Provenance: each value below was estimated by a machine-learned model emulating the named method, and none was calculated or measured. Some random noise has been added.

System: germanium containing As on the Ge sublattice and a substitutional Y atom as nearest neighbours; functional: estimated HSE06; pair stabilization energy (energy saved by combining two neutral defects into a neutral complex): about 1.88 eV.
The table lists the estimated HSE06 incremental binding energy (separate cluster and interstitial minus the combined complex, all neutral) for a complex of one vacancy and two Be on adjoining lattice sites in germanium with an interstitial Ag atom attached as about 3.6 eV.
Estimated HSE06 binding energy for a single Zn interstitial as a nearest neighbour of an interstitial S atom in SiGe (remark: all defects neutral): about 1.0 eV.
Estimated HSE06 | substitutional Ga directly beside the Pd_Si substitutional defect in silicon (remark: all defects neutral) | defect-defect binding energy | about 0.6 eV
Q: What is the estimated HSE06 capture energy (drop in energy on adding one neutral interstitial to the neutral cluster) for the defect in germanium made by adding the Zn_i defect to the TeV cluster? A: 4.1 eV.
The table lists the estimated HSE06 total binding energy (neutral cluster relative to all its separate neutral parts, positive if bound) for a vacancy with one Mg and two B on neighbouring lattice sites in Si as 3.4 eV.
When the nearest-neighbour pair of one F atom in place of a host Si atom and an interstitial Hf atom in SiGe, ordered as zinc blende (the real alloy is random) is treated with estimated HSE06, the binding energy (separated minus paired, all defects neutral) is 2.9 eV.
Turning to La on the Si sublattice and substitutional Al on the Ge site side by side in SiGe, ordered as zinc blende (the real alloy is random), the estimated HSE06 pairing energy (isolated neutral defects minus neutral pair, positive if bound) amounts to 0.40 eV.
When one Sn atom in place of a host Ge atom adjacent to the C interstitial in SiGe (F-43m) (remark: all defects neutral) is treated with estimated HSE06, the defect-pair binding energy is about 0.2 eV.
